Rough figures, taken from calculations and perturbed at random

## β-Ga2O3, silicon substituting for gallium beside nitrogen in place of one oxygen atom
approximate HSE06 results
binding energy (positive if they attract) (N_O(-1) + Si_Ga(+1) → N_O–Si_Ga(0)): 0.21 eV

## rutile SnO2, complex of an indium atom occupying a tin site and a hydrogen atom at an interstitial site
approximate HSE06 results
association energy for In_Sn(0) + H_i(+1) → In_Sn–H_i(+1): 0.19 eV

## 4H-SiC, complex of arsenic substituting for silicon and oxygen on the carbon site
approximate HSE06 results
neutral complex dissociation energy: 1.95 eV

## GaN in P63mc, Cl in interstitial configuration with charge -1, wurtzite
approximate r2SCAN results
kinetic barrier to long-range diffusion (within the (0 0 1) plane): 1.32 eV